Cr$_2$VO$_3$(PO$_4$) (Cm), (010)-oriented surface | ML-r²SCAN+U | surface energy 1.1 J/m²
Li2SnGeS4 (Cm) | ML-r²SCAN | shear modulus 17 GPa
Cs$_2$ScGe$_3$N$_{11}$ (P2$_1$/m) | ML-r²SCAN | static permittivity 9
IrCo$_3$O$_6$ (R3) | ML-HSE06 | predicted band gap 2.2 eV
K$_2$V$_2$FeGe$_2$O$_9$ (Pca2$_1$) | ML-HSE06 | predicted band gap 2.4 eV
Ba$_7$SrGa$_{42}$Rh$_{10}$ (P3m1) | ML-r²SCAN | plasma frequency 2.4 eV
Nd-Ni-Al compound NdNi₂Al₃ (P6/mmm), (213̄0)-oriented surface | ML-r²SCAN | surface energy 1.6 J/m²
TlSmS$_2$ (R$\bar{3}$m), at 300 K | ML-r²SCAN | isotopically pure lattice thermal conductivity 1.7 W/(m K)
Cr dissolved in Pd at 750 K | ML-r²SCAN | free energy of segregation to grain boundaries -0.1 eV
ThMo6S8 (R-3), (11-20) surface | ML-RPBE | adsorption energy of CO by RPBE -1.0 eV
Ag$_2$W$_2$O$_7$ (Cmc2$_1$), (010)-oriented surface, from the bulk band edges | ML-r²SCAN | ionization potential 6.3 eV
amorphous SiO$_2$/HfO$_2$ with a mixed-oxide dipole layer (50% Ba, 50% Zr, 10.9×10¹⁴ cations/cm²) | ML-r²SCAN (remark: a learned potential made the glass; this method failed a lab check; the HfO2 is largely crystalline) | threshold shift -0.86 V
Y4RhO7 (C2/m) | ML-r²SCAN | energy of formation -3.3 eV per atom
amorphous SiO2/HfO2 with an oxide layer of 75% Te and 25% Ac | ML-r²SCAN (remark: a learned potential made the glass; this method failed a lab check; the HfO2 is largely crystalline) | threshold shift -0.75 V
Pm-3m ScPt(110) on Pnma SrSnO3(001), fit 2 | ML-r²SCAN+rVV10 with HSE06 band edges (remark: this method failed a lab check) | electron barrier 0.0 eV
La$_2$AlRhO$_6$ (R$\bar{3}$) | ML-r²SCAN (remark: without LO-TO splitting) | top optical phonon 736 cm⁻¹
amorphous tantalum hafnium aluminum oxide (Hf/(Ta+Hf+Al) = 0.36, Al/(Ta+Hf+Al) = 0.15) | ML-r²SCAN+rVV10 (remark: a learned potential made the glass) | density 7.8 g/cm³
BaHf₀.₇₅Ti₀.₂₅O₃–BiAl₀.₅Y₀.₅O₃ heterointerface, pseudomorphic on SrHf₀.₂₅Ti₀.₇₅O₃(001) | an ML model of a dielectric-dependent hybrid+SOC (remark: this method failed a lab check) | hole barrier from the first layer into the second -0.8 eV
CrNb$_3$Se$_8$ (P$\bar{3}$m1) | ML-r²SCAN+rVV10 | bulk modulus 40 GPa
Ca6Nb2Si5Ge10 (Ibam), (101) surface | ML-r²SCAN+rVV10 | work function 4.0 eV
ScGa2CoGe2 (Pc) | ML-r²SCAN | predicted band gap 0.0 eV
VW$_2$O$_6$ (P4$_2$/mnm) | ML-r²SCAN | plasma frequency 1.4 eV
Ce$_3$Ga$_4$Bi$_2$ (C2/m) | ML-r²SCAN | bulk modulus 58 GPa
V2O5 (C2/m), Cl on O's site | ML-r²SCAN+rVV10 with HSE06 band edges (remark: further charges may be stable) | transition level above valence band (+1/0) 2.5 eV
Cu$_2$HgGeTe$_3$Se (Cm), (010)-oriented surface | ML-r²SCAN | adsorption energy of H by r2SCAN 0.5 eV
Zn(0001) on Li-ended LiAlO2(101) (γ-LiAlO2 structure) | ML-r²SCAN+rVV10 with HSE06 band edges | electron barrier 2.6 eV
SbPS$_3$ (C2/m) | ML-HSE06 with spin-orbit coupling | predicted band gap 1.5 eV
Pb(001) on KTaO3(110) (cubic perovskite structure) | ML-r²SCAN+rVV10 with HSE06 band edges | electron barrier -0.5 eV
interface between ScAl$_3$ and F-terminated diamond(111) | ML-r²SCAN | interface energy -4.6 J/m²
CuAlSe₂(103) (I4̄2d)/BaSnF₆(011̄2) (R3̄) | ML-r²SCAN+rVV10 with HSE06 band edges | valence offset (film less substrate) 5.8 eV
Sn (Fd$\bar{3}$m), dilute-limit Mn incorporation | ML-r²SCAN | heat of solution from its element 1.2 eV
HfFePt$_2$ (I4/mmm), (101)-oriented surface | ML-r²SCAN | surface energy 2.3 J/m²